Estimates, from a fitted model

For each compound: ML-estimated c-axis lattice constant [Å]; ML-estimated total thermal conductivity [W/(m K)]; ML-estimated bulk modulus K [GPa]
tetragonal VH6NO4 (I-42d): 7.93, 1.62, 24.6
tetragonal LaMn0.09Fe1.71As2 (I4/mmm): 12.35, 2.17, 85
hexagonal Dy0.98Sc0.02AgGe (P-62m): 4.073, 1.93, 93
KSbW2O8 (P-3m1): 10.01, 1.53, 40.9
K8SbSn2 (R-3m): 20.09, 0.61, 12.9
tetragonal K2MgBr4 (I4/mmm): 15.50, 1.05, 18.8
tetragonal Sr2Pt2Pb (P4/mbm): 5.10, 19.6, 67
Ir0.42Co0.58O2 (P42/mnm): 4.593, 15.4, 223
hexagonal TmAlSn (P-62c): 6.51, 18.6, 73
hexagonal Cr2C9O9 (P6_3/m): 8.03, 5.6, 22.7
hexagonal CaInAl (P6_3mc): 7.72, 25.5, 49.9
rhombohedral CsMoTl6 (R-3): 8.66, 5.9, 26.7
InSbO4 (P42/mnm): 5.12, 41.8, 195